Within ML-r2SCAN, Ni5Ba3Si [Imma] is found to have a predicted bandgap energy of 0.00 eV.
glassy Hf0.31Zr0.32Mg0.22Ti0.15O1.78 was studied in ML-r2SCAN with HSE06's shift (remark: a learned potential made the glass; this method failed a lab check), where its predicted Tauc gap energy ET equals 4.49 eV.
Ga5IrNi4 (111) [P4/mmm] was studied in ML-r2SCAN, where its work function equals 4.76 eV.
a crystalline Zr3Hf gate electrode on a-HfSiO4, interfacial oxygen 2 nm⁻² was studied in ML-r2SCAN (remark: a learned potential made the glass), where its ideal work of separation with unrelaxed surfaces equals 2.72 J m-2.